ML-r²SCAN+rVV10 gives the NdMg$_{2}$(100)/B$_{6}$O(10$\bar{1}$1) interface (remark: this method failed a lab check) a work of separation of 3.43 J/m².

an ML model of the study of adsorption in HSE06+D4 (starting from r²SCAN+rVV10's structures) predicts that the SnZnSrSe$_{4}$ (211) surface (Ama2) has an adsorption energy of CO by HSE06+D4 of -0.54 eV.

ML-r²SCAN with HSE06 band edges predicts that a Zr$_{2}$Co/Ge(100) stack (remark: this method failed a lab check) has an electron barrier of 0.42 eV.

ML-r²SCAN+U gives CuMgCe$_{7}$O$_{16}$ (P$\bar{1}$) an estimated band gap of 1.51 eV.

ML-r²SCAN gives the Zn$_{2}$CaS$_{3}$ (100) surface (Cmc2$_{1}$) (from the bulk band edges) an ionization energy of 5.96 eV.

an ML model of a dielectric-dependent hybrid+SOC gives the AgNbO$_{3}$/SrHf$_{0.75}$Ti$_{0.25}$O$_{3}$ heterojunction, strained to KTaO$_{3}$ (001) (remark: this method failed a lab check) a hole barrier from the first layer into the second of 1.06 eV.

an ML model of a dielectric-dependent hybrid+SOC gives the LaGa$_{0.5}$Sc$_{0.5}$O$_{3}$/KTaO$_{3}$ heterojunction, strained to LaGa$_{0.5}$Sc$_{0.5}$O$_{3}$ (001) (remark: this method failed a lab check) an electron barrier from the first layer into the second of -2.92 eV.

ML-r²SCAN gives InSc$_{3}$O$_{6}$ (R$\bar{3}$) a mean linear thermal expansion at 300 K of 6.2 ppm/K.